Estimates, from a fitted model

Columns: ML-estimated bulk modulus [GPa]; ML-estimated melting point [kelvin]; ML-estimated θ_D [kelvin]; ML-estimated highest phonon frequency [meV]; ML-estimated thermal conductivity [W/m·K]
Rb2Ta8Ni3O24: 143 2100 392 110 2.3
SrZn₂WN₄ (space group No. 61): 103 1600 366 120 3.9
Zr₀.₁Nb₀.₉B₀.₉₉: 257 3200 733 84 58
Ba₂TaRhS₆: 62 1600 251 53 0.9
Mo3Sb3.18Te3.82: 76 1400 254 35 3.7
Ba₁.₄₇Co₁.₅₃O₄: 103 1700 347 81 2.1
SmMg₂H₇: 59 1100 535 200 3.2
AsNi₂ (space group No. 129): 165 1300 301 35 14
CsLi₂: 5.0 430 114 33 15
Ni(SbSe₃)₂: 40.1 850 191 32 1.6
GdIr₂Sn₂: 131 1900 211 28 16
La₃ErMg₄: 36.9 1100 222 25 11
Co₃.₀₄Al₀.₈₂₇₂Sn₀.₀₅₂₈Ta₀.₀₈: 181 1400 393 43 19
Nd₃CaC: 45.4 1200 203 40 3.3
GeTi₂: 134 2200 484 43 19
ordered CaBr₀.₈Cl₁.₂: 22.0 1000 212 31 2.0
TiCl: 39.6 1200 301 41 4.1
SeF₄: 10.8 250 184 94 1.3
ZrSb: 95 2000 300 28 10
RbEu(NiSb)₄: 46.8 1300 192 31 14
CdSn4N6 (space group Pnma): 162 1500 434 89 16
Y₄Pd₇Pt: 134 1700 262 29 17
SrDyCo₄O₇ (space group No. 159): 114 1800 364 85 2.7
Ga₃Br₅: 13.0 510 136 40 1.4
Y2InB (space group P63/mmc): 70 1500 280 64 17
Fe₀.₈₉Ni₀.₁₁: 146 1600 422 39 56
Ag2InKO8As2: 66 1200 295 110 1.5
AlBS₃: 48.4 1000 397 110 4.1
FeHgAsRh: 114 1100 220 33 7.3
Sr₂Ge₀.₇₈Si₀.₂₂: 31.3 1400 225 24 0.73
LuO₂: 185 2400 401 99 6.8
Be₃Al₂Ge₆S₁₈ (space group No. 192): 46.1 1200 335 78 2.0